Machine-learning estimates, not calculations

cuprite dicopper oxide [Pn-3m, #224], migration of the Pd interstitial, +1 charge state
functional: ML-r²SCAN
migration barrier: 0.56 eV

rhombohedral perovskite lanthanum aluminum oxide, Sn–Si defect pair (Sn_La–Si_O)
functional: ML-HSE06
remark: shallow levels aren't counted
transition level above valence band (+7/+5): 1.5 eV